Rough figures, taken from calculations and perturbed at random

We ran approximate HSE06 hybrid DFT on an aluminum dopant on a zirconium site adjacent to a magnesium dopant on a hafnium site in HfZrO4 [Pc, #7] (long-range-ordered alloy) (remark: Al_Zr–Mg_Hf can rearrange into a lower defect) and found that its pair binding energy for E_F = E_v + E_g/2 (positive means attraction) is 0.02 eV.

We ran approximate HSE06 hybrid DFT on a tin dopant on a hafnium site adjacent to a tin dopant on a hafnium site in monoclinic HfO2 and found that its pair binding energy for neutral defects (positive means attraction) is -0.05 eV.

We ran approximate HSE06 hybrid DFT on a beryllium dopant on a silicon site adjacent to an interstitial oxygen atom in 4H-SiC [P6_3mc, #186] (remark: Be_Si–O_i can rearrange into a lower defect) and found that its pair binding energy for (Be_Si-O_i)[0] formed from Be_Si[-] + O_i[+] (positive means attraction) is 2.53 eV.

When interstitial sodium (Na_i) diffusion in zinc-blende GaP (+1 charge state) is calculated with approximate r2SCAN meta-GGA, the 3D migration barrier is 1.31 eV.

We ran approximate HSE06 hybrid DFT on interstitial germanium (Ge_i) diffusion in bulk 2H-WSe2 (+2 charge state) (remark: r2SCAN's barrier changed by -0.14 eV from the smaller supercell to the larger, so it may not be converged in the cell's size) and found that its migration energy barrier E_m parallel to the (0 0 1) plane is 0.98 eV.

When a germanium dopant on an yttrium site adjacent to an interstitial hydrogen atom in C-type Y2O3 is calculated with approximate HSE06 hybrid DFT, the pair binding energy for (Ge_Y-H_i)[2-] formed from Ge_Y[-] + H_i[-] (positive means attraction) is -0.11 eV.

When B on Al's site next to Be on Al's site in wurtzite AlN [P63mc] is calculated with approximate HSE06 hybrid DFT, the pair binding energy for (B_Al-Be_Al)[-] formed from B_Al[0] + Be_Al[-] (positive means attraction) is 0.21 eV.

When C on N's site next to C on N's site in wurtzite GaN [P63mc] is calculated with approximate HSE06 hybrid DFT, the E(2+/-) - E_VBM is 1.01 eV.

When interstitial tungsten (W_i) diffusion in ordered zinc-blende SiGe (neutral) is calculated with approximate HSE06 hybrid DFT (remark: At the highest saddle the closed shell isn't the lowest electronic state; If the spin changes on the way, to 2 unpaired electrons, the barrier in r2SCAN could be as low as 2.16 eV; If the spin changes on the way, to 2 unpaired electrons, the barrier in HSE06 could be as low as 2.18 eV; If the spin changes on the way, to 4 unpaired electrons, the barrier in r2SCAN in the smaller cell could be as low as 2.20 eV), the 3D migration barrier is 2.28 eV.

When a silicon dopant on a gallium site adjacent to a zirconium dopant on a gallium site in beta-Ga2O3 is calculated with approximate HSE06 hybrid DFT, the pair binding energy for n-type limit, E_F = E_c (positive means attraction) is -0.18 eV.

We ran approximate HSE06 hybrid DFT on V_O-mediated C_O diffusion in monoclinic ZrO2 (neutral) and found that its migration barrier E_m in the [0 1 0] direction is 2.47 eV.

We ran approximate HSE06 hybrid DFT on a molybdenum dopant on an indium site adjacent to an indium vacancy in cubic In2O3 (remark: the host may rearrange around Mo_In–v_In(+3)) and found that its pair binding energy for (Mo_In-V_In)[3+] formed from Mo_In[3+] + V_In[0] (positive means attraction) is 1.48 eV.

We ran approximate HSE06 hybrid DFT on a chlorine dopant on a selenium site adjacent to an interstitial hydrogen atom in zinc-blende ZnSe [F-43m, #216] and found that its pair binding energy for (Cl_Se-H_i)[0] formed from Cl_Se[+] + H_i[-] (positive means attraction) is 0.77 eV.

We ran approximate HSE06 hybrid DFT on a nitrogen dopant on an oxygen site adjacent to an oxygen vacancy in theta-Al2O3 and found that its pair binding energy for (N_O-V_O)[3+] formed from N_O[+] + V_O[2+] (positive means attraction) is -0.96 eV.

When a boron dopant on a silicon site adjacent to a nitrogen dopant on an oxygen site in HfSiO4 [I4_1/amd, #141] is calculated with approximate HSE06 hybrid DFT, the pair binding energy for (B_Si-N_O)[2-] formed from B_Si[-] + N_O[-] (positive means attraction) is -0.64 eV.

When Al on Ge's site next to Y on Ge's site in α-quartz GeO2 [P3121] is calculated with approximate HSE06 hybrid DFT (remark: Al_Ge–Y_Ge can rearrange into a lower defect; the host may rearrange around Al_Ge–Y_Ge(+2); Y_Ge can rearrange into a lower defect; the host may rearrange around Y_Ge(+2); a lower state of Y_Ge(+2) may be missing), the pair binding energy for (Al_Ge-Y_Ge)[2+] formed from Al_Ge[0] + Y_Ge[2+] (positive means attraction) is 0.58 eV.

When a carbon dopant on a silicon site adjacent to a carbon dopant on a silicon site in beta-Si3N4 [P6_3/m, #176] is calculated with approximate HSE06 hybrid DFT (remark: C_Si–C_Si(-4) may not be converged), the pair binding energy for (C_Si-C_Si)[4-] formed from C_Si[2-] + C_Si[2-] (positive means attraction) is 1.64 eV.

We ran approximate HSE06 hybrid DFT on interstitial platinum (Pt_i) diffusion in ordered crystalline InGaZnO4 (+2 charge state) and found that its migration barrier E_m in the [0 1 0] direction is 2.47 eV.

When a rhenium dopant on a molybdenum site adjacent to an interstitial hydrogen atom in 2H-MoS2 is calculated with approximate HSE06 hybrid DFT (remark: the donor level of Re_Mo is probably too deep), the pair binding energy for neutral defects (positive means attraction) is 0.76 eV.

When an aluminum dopant on a boron site adjacent to a boron-on-nitrogen antisite in h-BN [P6_3/mmc, #194] is calculated with approximate HSE06 hybrid DFT, the pair binding energy for (Al_B-B_N)[-] formed from Al_B[0] + B_N[-] (positive means attraction) is 0.89 eV.

When a silicon dopant on a boron site adjacent to a boron vacancy in cubic BAs [F-43m, #216] is calculated with approximate HSE06 hybrid DFT, the E(-/2-) - E_VBM is 1.09 eV.

We ran approximate HSE06 hybrid DFT on platinum at a substitutional site adjacent to tin at a substitutional site in diamond cubic Si [Fd-3m, #227] and found that its pair binding energy for neutral defects (positive means attraction) is 0.21 eV.

We ran approximate HSE06 hybrid DFT on a chlorine dopant on an oxygen site adjacent to a chlorine dopant on an oxygen site in cuprite (Cu2O) and found that its pair binding energy for E_F = E_v + E_g/2 (positive means attraction) is 1.29 eV.

We ran approximate HSE06 hybrid DFT on Mg on In's site next to Sn on In's site in zinc-blende InP [F-43m] and found that its pair binding energy for (Mg_In-Sn_In)[0] formed from Mg_In[-] + Sn_In[+] (positive means attraction) is 0.54 eV.

When interstitial boron (B_i) diffusion in fcc Rh is calculated with approximate r2SCAN meta-GGA, the 3D migration barrier is 2.57 eV.

We ran approximate HSE06 hybrid DFT on a fluorine dopant on an oxygen site adjacent to an interstitial hydrogen atom in wurtzite BeO and found that its pair binding energy for neutral defects (positive means attraction) is 5.11 eV.

When P migration by the interstitial mechanism in GaAs [F-43m] (zinc-blende, charge +1) is calculated with approximate HSE06 hybrid DFT, the 3D migration barrier is 0.52 eV.

We ran approximate HSE06 hybrid DFT on Si on Al's site next to a vacancy of La in rhombohedral LaAlO3 [R-3c] (remark: the host may rearrange around Si_Al–v_La(0)) and found that its pair binding energy for neutral defects (positive means attraction) is 5.1 eV.

We ran approximate HSE06 hybrid DFT on an yttrium dopant on a calcium site adjacent to an interstitial hydrogen atom in fluorite CaF2 (remark: Y_Ca–H_i(+2) is lower with its parts further apart) and found that its pair binding energy for (Y_Ca-H_i)[2+] formed from Y_Ca[+] + H_i[+] (positive means attraction) is -0.51 eV.

When gallium at a substitutional site adjacent to an interstitial fluorine atom in diamond-cubic Ge is calculated with approximate HSE06 hybrid DFT, the pair binding energy for neutral defects (positive means attraction) is 0.84 eV.

When a gallium dopant on a tin site adjacent to a zinc dopant on a tin site in tetragonal rutile SnO2 is calculated with approximate HSE06 hybrid DFT, the E(2-/3-) - E_VBM is 1.89 eV.

We ran approximate r2SCAN meta-GGA on interstitial silicon (Si_i) diffusion in diamond-cubic C (neutral, unpaired electrons: 2) (remark: If the spin changes on the way, to 0 unpaired electrons, the barrier in r2SCAN could be as low as 4.75 eV; If the spin changes on the way, to 0 unpaired electrons, the barrier in HSE06 could be as low as 4.83 eV, or lower if opposite spins part) and found that its 3D migration barrier is 5.95 eV.